Estimates, from a fitted model

For each compound: ML-estimated Debye temperature [kelvin]; ML-estimated average volume per atom [Å³ per atom]; ML-estimated formation enthalpy [eV/atom]
MgAlSb: 262 23.7 -0.22
Pr<sub>0.98</sub>Sb<sub>0.81</sub>Te<sub>1.089</sub>Ga<sub>0.121</sub>: 220 29.7 -1.3
EuSi12Os4: 438 14.90 -0.41
Ag<sub>5</sub>Fe: 222 16.56 0.13
V<sub>2</sub>O<sub>2</sub>(S<sub>2</sub>O<sub>5</sub>)(SO<sub>3</sub>)<sub>2</sub>: 328 13.54 -1.7
B8Nb7Re3 (P6/mmm): 605 11.49 -0.70
Ge<sub>0.0404</sub>Al<sub>0.9696</sub>Co<sub>0.495</sub>Ni<sub>0.495</sub>: 528 12.03 -0.60
CuBi2: 151 24.6 0.05
Pt<sub>0.98</sub>Ni<sub>0.02</sub>: 240 15.03 0.04
K0.95Cs0.05Br: 164 36.8 -2.0
Ca<sub>0.97</sub>La<sub>0.03</sub>Br<sub>2</sub>: 181 32.9 -2.4
Ag2As: 202 18.50 0.04
Ba0.6Sr0.4Pb3: 128 32.3 -0.45
FeTe<sub>0.98</sub>Se<sub>0.02</sub>: 191 21.5 -0.13
HfNbNiVZr: 262 17.41 -0.24
Y<sub>4</sub>Zn<sub>5</sub>Ge<sub>6</sub>: 345 19.37 -0.62